Surrogate-model predictions for possibly hypothetical materials (not first-principles results):

We ran ML-r²SCAN+rVV10 on a Pnma ScAlO₃(001)/Fm-3m GeTe(100) stack, lattice match 2 (remark: this method failed a lab check) and found that its ideal work of separation (W_sep) is 0.62 J m⁻². When a P2₁2₁2 Pd₇Se₄(100)/Fm-3m MgSe(100) stack is calculated with ML-r²SCAN+rVV10 (remark: this method failed a lab check), the ideal work of separation (W_sep) is 1.09 J m⁻². We ran ML-r²SCAN+rVV10 on a R-3c Al₂O₃(01-12)/I-42d MgSiAs₂(001) stack, lattice match 2 (remark: this method failed a lab check) and found that its ideal work of separation (W_sep) is 1.09 J m⁻². When an Im-3m Ta(110)/I4/mmm Sr₄As₂O(101) stack is calculated with ML-r²SCAN+rVV10 (remark: this method failed a lab check), the ideal work of separation (W_sep) is 1.51 J m⁻². We ran ML-r²SCAN+rVV10 on a Fm-3m NaI(100)/P6/mmm ZrB₂(0001) stack, lattice match 3 (remark: this method failed a lab check) and found that its ideal work of separation (W_sep) is 1.00 J m⁻². We ran ML-r²SCAN+rVV10 on a Fm-3m Pt(111)/C2/c PaCl₅(11-1) stack (remark: this method failed a lab check) and found that its ideal work of separation (W_sep) is 0.67 J m⁻². When a Fm-3m KBr(100)/P4/nmm BaZrN₂(001) stack is calculated with ML-r²SCAN+rVV10 (remark: this method failed a lab check), the ideal work of separation (W_sep) is 0.38 J m⁻². We ran ML-r²SCAN+rVV10 on a P4₂/nmc ZrO₂(001)/P4₂/mnm SnO₂(110) stack (remark: this method failed a lab check) and found that its ideal work of separation (W_sep) is 1.55 J m⁻². We ran ML-r²SCAN+rVV10 on Fm-3m SrF2(110) on Fm-3m SnTe(100), fit 2 (remark: this method failed a lab check) and found that its ideal work of separation (W_sep) is 0.32 J m⁻². We ran ML-r²SCAN+rVV10 on a Pm-3n Mo₃Ge(100)/R-3m NaHF₂(01-12) stack (remark: this method failed a lab check) and found that its ideal work of separation (W_sep) is 0.59 J m⁻². We ran ML-r²SCAN+rVV10 on a P2₁ Te₂O₅(001)/P2₁2₁2₁ BaGeO₃(001) stack (remark: this method failed a lab check) and found that its ideal work of separation (W_sep) is 0.84 J m⁻². When a P-3m1 SrZn₂As₂(0001)/R-3m KErS₂(0001) stack is calculated with ML-r²SCAN+rVV10 (remark: this method failed a lab check), the ideal work of separation (W_sep) is 0.27 J m⁻². We ran ML-r²SCAN+rVV10 on Pnnm Bi2O2S(021) on Fm-3m NaF(100), fit 2 (remark: this method failed a lab check) and found that its ideal work of separation (W_sep) is 0.32 J m⁻². We ran ML-r²SCAN+rVV10 on Fm-3m ThO2(110) on P4/nmm BiOI(001), fit 2 (remark: this method failed a lab check) and found that its ideal work of separation (W_sep) is 0.35 J m⁻². When Fm-3m MgSe(100) on Pm-3m BaSnO3(110) is calculated with ML-r²SCAN+rVV10 (remark: this method failed a lab check), the ideal work of separation (W_sep) is 0.98 J m⁻². We ran ML-r²SCAN+rVV10 on a Pnma Ni₂Si(101)/P4₂/nmc HfO₂(100) stack (remark: this method failed a lab check) and found that its ideal work of separation (W_sep) is 1.63 J m⁻². When a P6/mmm YSi₂(10-10)/Cmc2₁ Si₂N₂O(010) stack is calculated with ML-r²SCAN+rVV10 (remark: this method failed a lab check), the ideal work of separation (W_sep) is 1.68 J m⁻². When a Fm-3m Ir(100)/F-43m BAs(110) stack is calculated with ML-r²SCAN+rVV10 (remark: this method failed a lab check), the ideal work of separation (W_sep) is 3.73 J m⁻². We ran ML-r²SCAN+rVV10 on P63/mmc Ti2AlC(0001) on Cmcm ScSi(010) (remark: this method failed a lab check) and found that its ideal work of separation (W_sep) is 2.82 J m⁻². When Fm-3m CoSi2(111) on Imma BaAg2(011) is calculated with ML-r²SCAN+rVV10 (remark: this method failed a lab check), the ideal work of separation (W_sep) is 1.66 J m⁻². When a Pbam Ca₂SnO₄(111)/Fm-3m BaO(100) stack is calculated with ML-r²SCAN+rVV10 (remark: this method failed a lab check), the ideal work of separation (W_sep) is 0.90 J m⁻². When an I4₁/a SrWO₄(001)/P6₃mc ZnO(10-10) stack is calculated with ML-r²SCAN+rVV10 (remark: this method failed a lab check), the ideal work of separation (W_sep) is 1.06 J m⁻². When Pnma PdGe(101) on I41/amd YSi2(001) is calculated with ML-r²SCAN+rVV10 (remark: this method failed a lab check), the ideal work of separation (W_sep) is 2.26 J m⁻². When a Fm-3m Ag(111)/P6₃mc BeO(10-10) stack is calculated with ML-r²SCAN+rVV10 (remark: this method failed a lab check), the ideal work of separation (W_sep) is 0.61 J m⁻².